Estimated by a model fitted to DFT

compound; functional; remark; result
Bi(0001) on ZnF2(100) (rutile structure); ML-estimated r2SCAN+rVV10; this method has passed no lab check, and failed one on pairs that react; ideal work of separation (W_sep) 0.3 J m-2
PtAl(100) (P2_13)/MoC(11-20) (P-6m2) interface; ML-estimated r2SCAN+rVV10; -; separation work 3.1 J m-2
Hf(0001) (P6_3/mmc)/Pd3Te2(110) (Cmcm) interface; ML-estimated r2SCAN+rVV10; -; separation work 3.8 J m-2
Pt(111) bonded to PtCoO2(11−20); ML-estimated r2SCAN+rVV10; this method has passed no lab check, and failed one on pairs that react; ideal work of separation (W_sep) 2.5 J m-2
Bi(01-12) (R-3m)/Sn(110) (I4_1/amd) interface; ML-estimated r2SCAN+rVV10; -; separation work 0.8 J m-2
GaAs(100) (F-43m)/Ba2MgWO6(100) (Fm-3m) interface; ML-estimated r2SCAN+rVV10; -; separation work 1.5 J m-2
Na(110) bonded to Si-ended W5Si3(110); ML-estimated r2SCAN+rVV10; this method has passed no lab check, and failed one on pairs that react; ideal work of separation (W_sep) 1.3 J m-2
K2PtS2(001) (Immm)/SiO2(001) (P4_12_12) interface; ML-estimated r2SCAN+rVV10; -; separation work 0.9 J m-2